## MgPt2Au5 [Immm]
ML-r²SCAN results
enthalpy of formation: -0.22 eV atom⁻¹